Estimates, from a fitted model

Columns: ML-estimated elastic stiffness constant C11 [GPa]; ML-estimated Debye temperature Θ_D [K]
Ca(KO)2: 99 384
Te1.764RuO0.196: 229 325
Sr(HO)2 (P-3m1): 87 335
KY3H6Te2O14: 134 436
KCl0.29Br0.71: 36.7 183
intermetallic Ga0.83Sn0.17Pd: 200 268
K2SeI6: 19.2 113
intermetallic LuAlCo: 159 303
Mo3Bi6.1Te0.9: 104 163
intermetallic Mg2Cd2Pd: 98 245
calcium lanthanum boride (Ca0.1La0.9B5.86): 452 750
intermetallic Mn5Sn4: 116 305
Li1.8Cu0.2Te: 48.4 268
platinum tin antimonide (PtSn0.42Sb2.58): 162 232
calcium yttrium oxide (Ca3Y4O9): 209 489
intermetallic FeAg: 156 276
SiAu: 152 233
Pt2VGa: 243 231
TmCu3Te3Se2: 88 182
GeC (P63mc, No. 186): 438 738
lutetium bromide (LuBr3): 42.3 136
cerium silicide (CeSi3): 153 413
SeAl3: 101 362
Na8SiBi2O9: 88 333
vanadium germanide (VGe2): 260 492
lithium thallium iodide (LiTl3I4): 25.5 103
NbVPd: 291 328
Yb0.15Ce0.85: 24.7 128
Ag0.95Ir0.05: 144 228
intermetallic Ba2Sn: 30.4 144
Ba3CoP2O9 (P63/mmc, No. 194): 143 373
intermetallic Ce0.84La0.16Be13: 262 839